Surrogate-model predictions

Task: estimate the surrogate hybrid DFT (HSE06) result for $\mathrm{Cd_{i}}$ diffusion in GaN (gallium nitride) in No. 186 (wurtzite, neutral charge state).
Answer: migration barrier 0.89 eV

Task: estimate the ML-estimated hybrid DFT (HSE06) result for $\mathrm{I_{i}}$ diffusion in Ge (germanium) in No. 227 (diamond-cubic, 1+ charge state).
Answer: migration barrier 1.75 eV

Task: estimate the estimated hybrid DFT (HSE06) result for Be migration by the interstitial mechanism in AlN in P63mc (wurtzite, charge 0).
Answer: migration barrier 1.3 eV

Q: What does estimated hybrid DFT (HSE06) give for interstitial vanadium diffusion in BAs (boron arsenide) in No. 216 (zinc-blende, 3+ charge state)?
A: The migration barrier is 2.13 eV.

Task: estimate the estimated DFT (r2SCAN) result for diffusion of Cu-site As via Cu vacancies in Cu (copper) in No. 225 (fcc).
Answer: migration barrier 0.84 eV

Task: estimate the ML-predicted hybrid DFT (HSE06) result for diffusion of Y-site Hf via Y vacancies in YOF (yttrium oxyfluoride) in No. 166 (rhombohedral, 2- charge state).
Answer: migration barrier 3.3 eV

Task: estimate the ML-DFT (r2SCAN) result for $\mathrm{Br_{i}}$ diffusion in Y$_{3}$Al$_{5}$O$_{12}$ (YAG) in No. 230 (garnet, 1- charge state).
Answer: migration barrier 0.78 eV

Task: estimate the surrogate hybrid DFT (HSE06) result for $\mathrm{Pd_{i}}$ diffusion in SnO$_{2}$ (tin dioxide) in No. 136 (rutile, 1+ charge state).
Answer: migration barrier 0.27 eV

Task: estimate the ML-estimated DFT (r2SCAN) result for $\mathrm{Te_{i}}$ diffusion in InP (indium phosphide) in No. 216 (zinc-blende, 1+ charge state).
Answer: migration barrier 0.97 eV

Q: What does ML-DFT (r2SCAN) give for $\mathrm{Hf_{i}}$ diffusion in GaP (gallium phosphide) in No. 216 (zinc-blende, 4+ charge state)?
A: The migration barrier is 1.97 eV.

Task: estimate the ML-DFT (r2SCAN) result for $\mathrm{Mo_{i}}$ diffusion in Ga$_{2}$O$_{3}$ (gallium oxide) in No. 12 (β-phase, 3+ charge state).
Answer: migration barrier 1.35 eV

Task: estimate the surrogate DFT (r2SCAN) result for diffusion of O-site Cl via O vacancies in ZrO$_{2}$ (zirconia) in No. 137 (tetragonal, 1+ charge state).
Answer: migration barrier 2.23 eV